Calculated results with some random noise added

Compound	Symmetry	Case	Functional	Remark	Result
monoclinic hafnia	P21/c	C–H defect pair (C_O–H_i)	approximate HSE06	-	pair binding energy ((C_O-H_i)¹⁺ formed from C_O⁰ + H_i¹⁺, isolated defects minus complex) 1.86 eV
α-quartz SiO2	P3221	Al on Si's site next to C on O's site	approximate HSE06	Al_Si–C_O(0) has rearranged away from the named sites	pair binding energy (EF at midgap, isolated defects minus complex) -0.05 eV
3C-SiC	F-43m	B on C's site next to a vacancy of C	approximate HSE06	-	pair binding energy ((B_C-v_C)¹⁺ formed from B_C¹⁻ + v_C²⁺, isolated defects minus complex) 1.06 eV